Predictions of a model fitted to DFT for known or invented materials (not simulated directly)

With ML-DFT-r2SCAN, we obtain for Eu2Mg3GaPt2Au4 (I4/mmm) an ε″(633 nm) of 13.9.
With ML-r2SCAN+rVV10, we obtain for a neutral gallium monovacancy (VGa) in Y6GaSe2S3 (C2/m) a change in net magnetic moment per vacancy of -0.001 μB.